{"compound": "amorphous Si48B41Ba11 oxynitride with 19% N", "method": "ML-r²SCAN+rVV10", "remark": "a learned potential made the glass", "density [g/cm³]": 2.71}
{"compound": "Mo9O2Pa4", "space_group": "P-3c1", "system": "(0001) surface", "method": "ML-r²SCAN", "E_ads of CH3 (r2SCAN) [eV]": 0.03}
{"compound": "La3BC3", "space_group": "P4/mmm", "method": "ML-HSE", "estimated electronic band gap [eV]": 0.00}
{"compound": "MgSnAsP", "space_group": "I212121, orthorhombic", "system": "vanadium at the Sn position, defect formation energy minimized over growth conditions", "method": "ML-r²SCAN+rVV10 with HSE06 band edges", "remark": "further charges may be stable", "formation energy with the Fermi level at midgap [eV]": 1.95}
{"compound": "Sn2BiP", "space_group": "R-3m, rhombohedral", "method": "ML-r²SCAN+rVV10", "plasma frequency [eV]": 8.23}
{"compound": "V3Rh on a BAs(001) substrate", "method": "ML-r²SCAN with HSE06 band edges", "remark": "this method failed a lab check", "barrier height ΦBn [eV]": 1.20}
{"compound": "La4Ag3O4Mo4", "space_group": "Amm2", "method": "ML-r²SCAN", "plasma frequency [eV]": 2.59}
{"compound": "Ca6IrAu2", "space_group": "P21/c, monoclinic", "method": "ML-r²SCAN", "formation energy from the elements [eV/atom]": -0.56}
{"compound": "CdZn4Se5", "space_group": "I-4m2", "system": "Se migration by the interstitial mechanism, path: the easiest", "method": "ML-r²SCAN on a learned potential's paths", "activation energy for migration [eV]": 0.28}
{"compound": "non-crystalline silicon aluminum scandium oxynitride (Al/(Si+Al+Sc) = 0.24, Sc/(Si+Al+Sc) = 0.05, N/(N+O) = 0.18)", "method": "ML-r²SCAN", "remark": "a learned potential made the glass", "ΔEf [eV/atom]": -2.59}
{"compound": "NaNO", "space_group": "P21/c, monoclinic", "system": "Cl at the O position (Cl_O)", "method": "ML-HSE", "remark": "further charges may be stable", "ε(+/0) − Ev [eV]": 1.50}
{"compound": "Si3CSe4F32", "space_group": "P21/c, monoclinic", "system": "Cl at the Se position (Cl_Se)", "method": "ML-r²SCAN with HSE06 band edges", "remark": "further charges may be stable", "ε(+/0) − Ev [eV]": 2.51}
{"compound": "Sr2Ga2O5", "space_group": "Pbca, orthorhombic", "method": "ML-r²SCAN+rVV10", "formation energy from the elements [eV/atom]": -2.66}
{"compound": "Pt3Tc2Cd", "space_group": "P4/mmm, tetragonal", "system": "(001) slab", "method": "ML-RPBE", "ΔE_N (RPBE) [eV]": 1.45}
{"compound": "non-crystalline Hf0.7Ba0.27Lu0.03O1.71", "method": "ML-r²SCAN with HSE06's shift", "remark": "a learned potential made the glass; this method failed a lab check", "estimated E_Tauc [eV]": 5.46}
{"compound": "tetragonal La2O2Te(101) on trigonal Pd3P2S8(0001)", "method": "ML-r²SCAN+rVV10 with HSE06 band edges", "valence band discontinuity ΔEv (positive if higher in La2O2Te) [eV]": 2.04}
{"compound": "Ge/ZnSSe (Se content 93.75%), (001) orientation, at the in-plane lattice constant of Si0.75Ge0.25", "method": "ML-HSE06 with spin–orbit coupling", "remark": "this method failed a lab check", "valence band discontinuity ΔEv (positive if higher in Ge) [eV]": 1.53}
{"compound": "MgZnGeO4", "space_group": "P4122, tetragonal", "method": "ML-HSE", "high-frequency dielectric constant": 3.40}
{"compound": "NiV2O6 (nickel metavanadate)", "space_group": "Pbcn, orthorhombic", "system": "(001) slab, from the bulk band edges", "method": "ML-r²SCAN+U", "valence band maximum below the vacuum level [eV]": 8.01}
{"compound": "W23Rh48Ge", "space_group": "Pm, monoclinic", "method": "ML-r²SCAN", "shear elastic modulus [GPa]": 144}
{"compound": "Cu3TaTeSe3", "space_group": "R3m, rhombohedral", "system": "Te_Ta–Ta_Te double antisite, charge: 0", "method": "ML-r²SCAN", "antisite pair formation energy (nearby sites) [eV]": 4.34}
{"compound": "LaPdCu", "space_group": "Imma, orthorhombic", "system": "neutral vacancy on the Cu sublattice (V_Cu), Cu-rich limit", "method": "ML-r²SCAN", "formation energy [eV]": 0.80}
{"compound": "non-crystalline Zn0.43Sn0.29Ga0.28O1.43", "method": "ML-r²SCAN+rVV10", "remark": "a learned potential made the glass", "energy of formation [eV/atom]": -1.76}
{"compound": "SiGe (Ge content 56.25%)/GaPSb (Sb content 43.75%), (001) orientation, at the in-plane lattice constant of Si0.03Ge0.97", "method": "ML-HSE06 with spin–orbit coupling", "remark": "this method failed a lab check", "valence band discontinuity ΔEv (positive if higher in Si0.4375Ge0.5625) [eV]": -0.03}